Approximate values: calculated results with some random noise added.

Applied to substitutional P neighboring a native C interstitial in cubic diamond (C) (remark: P_C–C_i(+1) is lower with its parts further apart; P_C–C_i(0) is lower with its parts further apart), approximate HSE06 gives the metastable donor ionization energy (+/0) as about 2.74 eV.
Approximate HSE06 predicts the metastable (2+/+) level's depth below the conduction band minimum for Si on La's site next to Zr on La's site in hexagonal La2O3 (P-3m1) to be 0.34 eV.
Result for Mo on the In site neighboring N on the O site in bixbyite In<sub>2</sub>O<sub>3</sub> (remark: the host may rearrange around Mo_In–N_O(+4)), approximate HSE06 level, metastable (5+/4+) level's depth below the conduction band minimum: 2.68 eV.
The approximate HSE06 data give the metastable donor ionization energy (+/0) for Al on the Zn site neighboring a native O interstitial in Ga1 In1 O4 Zn1 (P2/m, ordered alloy) as about 0.67 eV.
At the approximate HSE06 level, the metastable (2−/3−) level's depth below the conduction band minimum for Sr on the Hf site neighboring Y on the Hf site in Hf1 O4 Zr1 (Pc, ordered alloy) is about 4.49 eV.
Here the metastable (4+/3+) level's depth below the conduction band minimum for N on the O site neighboring Ta on the Zr site in monoclinic ZrO<sub>2</sub> (P2<sub>1</sub>/c) is given by approximate HSE06 as about 3.86 eV.
Approximate HSE06 | Zr on the La site neighboring a native O interstitial in hexagonal La<sub>2</sub>O<sub>3</sub> (P-3m1) (remark: the host may rearrange around Zr_La–O_i(-3)) | metastable (2−/3−) level's depth below the conduction band minimum | about 0.47 eV
When a native O interstitial neighboring a native O interstitial in ferroelectric orthorhombic HfO<sub>2</sub> (remark: O_i–O_i(-4) may not be converged) is treated with approximate HSE06, the metastable (3−/4−) level's depth below the conduction band minimum is 4.41 eV.
The approximate HSE06 metastable (4+/3+) level's depth below the conduction band minimum for an O vacancy neighboring an O vacancy in ferroelectric orthorhombic HfO<sub>2</sub> is 2.8 eV.
We consider B on the Si site neighboring an O vacancy in hafnon (HfSiO<sub>4</sub>), for which the approximate HSE06 metastable (−/2−) level's depth below the conduction band minimum is -0.12 eV.
When Cl on O's site next to S on O's site in beta-Ga2O3 (C2/m) (remark: Cl_O–S_O(+5) may not be converged) is treated with approximate HSE06, the metastable (5+/4+) level's depth below the conduction band minimum is 2.73 eV.
The approximate HSE06 metastable donor ionization energy (+/0) for N on the O site neighboring Ti on the Hf site in Hf1 O4 Zr1 (Pc, ordered alloy) is about 3.00 eV.
